Machine-learning estimates, not calculations

ML-HSE06 run on zinc-blende ZnS, La on Zn's site next to Sr on Zn's site finished: equilibrium binding energy at the conduction band's bottom = -0.01 eV
ML-estimated HSE06 run on orthorhombic Si2N2O, one N atom in place of a host O atom and substitutional Cl on the O site side by side finished: binding energy (positive if they attract) (Fermi level at the valence band's top) = -0.24 eV
ML-estimated HSE06 run on diamond, interstitial C atom adjacent to a single F interstitial finished: binding energy of the +1 complex = 3.06 eV
surrogate HSE06 run on cubic Sc2O3 (Ia-3), Mg on Sc's site next to interstitial Fe finished: energy lowering upon pairing, Mg_Sc(-1) + Fe_i(+3) → Mg_Sc–Fe_i(+2) = 1.41 eV
surrogate HSE06 run on monoclinic ZrO2, 1NN complex of an extra Cr atom between lattice sites with the Sr-on-Zr substitution finished: binding energy with the Fermi level at the conduction band's bottom = 0 eV
estimated HSE06 run on diamond cubic Si, Pd_Si-Si_i pair finished: binding energy associated with Pd_Si(0) + Si_i(0) → Pd_Si–Si_i(0) = 2.47 eV
ML-predicted HSE06 run on 4H-SiC, first-neighbour pair formed by a single B atom replacing C and Sb occupying one C site finished: binding energy (positive if they attract) (Fermi level at the conduction band's bottom) = 0.63 eV
surrogate HSE06 run on wurtzite GaN, In replacing a Ga atom paired with a vacancy on the Ga site finished: association energy for In_Ga(0) + v_Ga(+1) → In_Ga–v_Ga(+1) = 0.08 eV
ML-HSE06 run on rutile TiO2 (P42/mnm), Si at an O site beside a Se_O substitution finished: binding energy for Se_O(0) + Si_O(+6) → Se_O–Si_O(+6) = 0.52 eV
surrogate HSE06 run on sapphire (Al2O3), nearest-neighbor pair of a Fe atom at an interstitial site and a C atom occupying an Al site finished: binding energy with pair and constituents neutral = 3.17 eV
ML-HSE06 run on molybdenite (MoS2) (P63/mmc), nearest-neighbor pair of a copper interstitial and a Cl_S substitution finished: neutral-state association energy = 0.46 eV
estimated HSE06 run on zinc-blende ZnTe, complex of the Zn_i defect and substitutional F on the Te site at nearest-neighbour separation finished: stabilization energy of the pair in F_Te(+1) + Zn_i(0) → F_Te–Zn_i(+1) = 1.36 eV
ML-predicted HSE06 run on cubic AlAs, Al on As's site next to a vacancy of As finished: binding energy of the -3 complex = 0.04 eV
ML-HSE06 run on zinc-blende GaP (F-43m), Zr on the Ga sublattice adjacent to one As atom in place of a host Ga atom finished: binding energy (positive if they attract) (As_Ga(+1) + Zr_Ga(+1) → As_Ga–Zr_Ga(+2)) = -0.17 eV
surrogate HSE06 run on 2H-WSe2 (P63/mmc), Al_W-C_i pair finished: binding energy for E_F pinned at the conduction band's bottom = 1.73 eV
ML-predicted HSE06 run on alpha-quartz SiO2 (P3221), lithium at a silicon site beside a boron atom occupying a silicon site finished: reaction energy gain for B_Si(-1) + Li_Si(-1) → B_Si–Li_Si(-2) = 0.43 eV